Learned estimates of DFT results

* Rb3KCdCl6 in R-3c: ML-r2SCAN+rVV10 estimated band gap 4.71 eV
* Li4Cd4Bi2S11 in P-43m: ML-r2SCAN+rVV10 estimated band gap 0.77 eV